# Machine-learning estimates for possibly hypothetical materials

Calculations on TaSiON glass (21.1 at.% Ta, 14.1 at.% Si, 32.4 at.% O and 32.4 at.% N) with ML-r²SCAN+rVV10 (remark: a learned potential made the glass) yield a formation energy per atom of -2.00 eV atom⁻¹.
Calculations on amorphous Ge60Hf30Ba10 oxide with ML-r²SCAN+rVV10 (remark: a learned potential made the glass) yield a formation energy per atom of -2.47 eV atom⁻¹.
Calculations on Zr-B-Si glass (35 at.% B and 17 at.% Si, balance Zr, 2.372 g/cc) with ML-r²SCAN+rVV10 (remark: a learned potential made the glass) yield a formation energy per atom of -0.41 eV atom⁻¹.
Calculations on Ti-Zr-Si-O glass (cation ratio Ti:Zr:Si = 49:30:21) with ML-r²SCAN+rVV10 (remark: a learned potential made the glass) yield a formation energy per atom of -3.32 eV atom⁻¹.
With ML-r²SCAN+rVV10, we obtain for amorphous Zr91Ta9 oxide (remark: a learned potential made the glass) a formation energy per atom of -3.61 eV atom⁻¹.
With ML-r²SCAN+rVV10, we obtain for S-Te-Ti-Se glass (27 at.% Te, 23 at.% Ti and 20 at.% Se, balance S) (remark: a learned potential made the glass) a formation energy per atom of -0.65 eV atom⁻¹.
Calculations on Te-Ge-Se-Si glass (31 at.% Ge, 22 at.% Se and 8 at.% Si, balance Te) with ML-r²SCAN+rVV10 (remark: a learned potential made the glass) yield a formation energy per atom of -0.05 eV atom⁻¹.
Calculations on IGZO glass (Zn:Ga:In = 72:22:6) with ML-r²SCAN+rVV10 (remark: a learned potential made the glass) yield a formation energy per atom of -1.67 eV atom⁻¹.
With ML-r²SCAN+rVV10, we obtain for boron silicon magnesium oxide glass (B0.68Si0.19Mg0.13O1.53) (remark: a learned potential made the glass) a formation energy per atom of -2.66 eV atom⁻¹.
Calculations on TeLaBaON glass (24.3 at.% Te, 14.8 at.% La, 4.3 at.% Ba, 19.2 at.% O and 37.3 at.% N) with ML-r²SCAN+rVV10 (remark: a learned potential made the glass) yield a formation energy per atom of -1.23 eV atom⁻¹.
With ML-r²SCAN+rVV10, we obtain for Ga-Ge-As glass (22 at.% Ge and 9 at.% As, balance Ga) (remark: a learned potential made the glass) a formation energy per atom of 0.10 eV atom⁻¹.
Calculations on HfLaON glass (21.6 at.% Hf, 15 at.% La, 58.3 at.% O and 5.1 at.% N) with ML-r²SCAN+rVV10 (remark: a learned potential made the glass) yield a formation energy per atom of -3.59 eV atom⁻¹.
With ML-r²SCAN+rVV10, we obtain for amorphous Sb49As15Se36 (remark: a learned potential made the glass) a formation energy per atom of -0.04 eV atom⁻¹.
With ML-r²SCAN, we obtain for amorphous C41B31Co28 (remark: a learned potential made the glass) a formation energy per atom of 0.29 eV atom⁻¹.
Calculations on ITZO glass (Zn:Sn:In = 57:34:9) with ML-r²SCAN+rVV10 (remark: a learned potential made the glass) yield a formation energy per atom of -1.67 eV atom⁻¹.
Calculations on tantalum germanium aluminum tellurium oxide glass (Ta0.54Ge0.3Al0.08Te0.08O2.23) with ML-r²SCAN+rVV10 (remark: a learned potential made the glass) yield a formation energy per atom of -2.53 eV atom⁻¹.
Calculations on amorphous Hf72Si18Zr10 oxynitride with 22% N with ML-r²SCAN+rVV10 (remark: a learned potential made the glass) yield a formation energy per atom of -3.10 eV atom⁻¹.
With ML-r²SCAN+rVV10, we obtain for amorphous Al77Y17Sr6 oxide (remark: a learned potential made the glass) a formation energy per atom of -3.35 eV atom⁻¹.
With ML-r²SCAN+rVV10, we obtain for Se-As-Sb-In glass (21 at.% As, 14 at.% Sb and 14 at.% In, balance Se) (remark: a learned potential made the glass) a formation energy per atom of -0.24 eV atom⁻¹.
Calculations on Sb-S-Ge-Se glass (35 at.% S, 20 at.% Ge and 10 at.% Se, balance Sb) with ML-r²SCAN+rVV10 (remark: a learned potential made the glass) yield a formation energy per atom of -0.11 eV atom⁻¹.
With ML-r²SCAN+rVV10, we obtain for titanium lanthanum niobium oxide glass (Ti0.57La0.29Nb0.14O1.925) (remark: a learned potential made the glass) a formation energy per atom of -3.43 eV atom⁻¹.
With ML-r²SCAN+rVV10, we obtain for Sn-S-W-Te glass (27 at.% S, 23 at.% W and 15 at.% Te, balance Sn) (remark: a learned potential made the glass) a formation energy per atom of -0.13 eV atom⁻¹.
With ML-r²SCAN+rVV10, we obtain for W-H-C-N glass (8 at.% H, 6 at.% C and 6 at.% N, balance W, 2.312 g/cc) (remark: a learned potential made the glass) a formation energy per atom of 0.45 eV atom⁻¹.
With ML-r²SCAN+rVV10, we obtain for amorphous Zn60In28Al12 oxide (remark: a learned potential made the glass) a formation energy per atom of -1.83 eV atom⁻¹.
Calculations on SiAlON glass (27.4 at.% Si, 14.1 at.% Al, 24 at.% O and 34.6 at.% N) with ML-r²SCAN+rVV10 (remark: a learned potential made the glass) yield a formation energy per atom of -1.86 eV atom⁻¹.
With ML-r²SCAN+rVV10, we obtain for silicon germanium aluminum oxide glass (Si0.53Ge0.29Al0.18O1.91) (remark: a learned potential made the glass) a formation energy per atom of -2.61 eV atom⁻¹.
With ML-r²SCAN+rVV10, we obtain for Zr-Ti-Hf-O glass (cation ratio Zr:Ti:Hf = 60:20:20) (remark: a learned potential made the glass) a formation energy per atom of -3.62 eV atom⁻¹.
Calculations on Si-Co-W-N glass (27 at.% Co, 26 at.% W and 17 at.% N, balance Si) with ML-r²SCAN (remark: a learned potential made the glass) yield a formation energy per atom of -0.11 eV atom⁻¹.
Calculations on titanium tantalum oxide glass (Ti0.67Ta0.33O2.165) with ML-r²SCAN+rVV10 (remark: a learned potential made the glass) yield a formation energy per atom of -3.19 eV atom⁻¹.
Calculations on gallium tungsten zinc oxide glass (Ga0.53W0.24Zn0.23O1.745) with ML-r²SCAN+rVV10 (remark: a learned potential made the glass) yield a formation energy per atom of -1.99 eV atom⁻¹.
Calculations on amorphous Hf34Mg34Ni32 oxide with ML-r²SCAN+rVV10 (remark: a learned potential made the glass) yield a formation energy per atom of -2.98 eV atom⁻¹.
With ML-r²SCAN+rVV10, we obtain for AlSiON glass (24.1 at.% Al, 16.1 at.% Si, 42.4 at.% O and 17.3 at.% N) (remark: a learned potential made the glass) a formation energy per atom of -2.50 eV atom⁻¹.